Surrogate-model predictions

a Ti₉Se₂(010)/V₅Si₃(100) junction was studied in estimated r2SCAN+rVV10, where its work of separation equals 3.42 J/m².